Learned estimates of DFT results for real and hypothetical materials:

Calculations on the interface of AlGaP (Al content 37.5%) with Al$_{0.3125}$Ga$_{0.6875}$P$_{0.625}$Sb$_{0.375}$, strained to In$_{0.0625}$Al$_{0.9375}$P (001) with ML-HSE06 + spin-orbit coupling (remark: this method failed a lab check) yield a CBO (Al$_{0.3125}$Ga$_{0.6875}$P$_{0.625}$Sb$_{0.375}$ − Al$_{0.375}$Ga$_{0.625}$P) of -0.06 eV.
With ML-r2SCAN, we obtain for CdSi on amorphous SiO2 (remark: a learned potential made the glass) an ideal work of separation with unrelaxed surfaces of 0.31 J/m2.
With ML-r2SCAN, we obtain for the Ru–Mg exchange defect in F$_6$Mg$_3$O$_6$Ru$_4$ (I-43m) (charge: 0) a formation energy of a pair of neighbouring anti-site defects of 1.59 eV.
Calculations on NaTe$_3$W$_4$ (P4/mmm) with ML-r2SCAN yield a predicted E$_g$ of 0.00 eV.